Ga1 Pt2 Rb2 (C2/c) / ML-r2SCAN / free-carrier plasma energy without interband screening 2.71 eV
Au2 Rh1 Sc2 (P4/mbm) / ML-r2SCAN / P-wave velocity V$_{P}$ 4.12 km/s
Pm-3m TiRu(110) on P63/mmc Zr2InN(0001) / ML-r2SCAN+rVV10 / contact potential difference -0.02 eV
CaSeO3 (Pnma) / ML-r2SCAN / mean longitudinal optical phonon energy 52.7 meV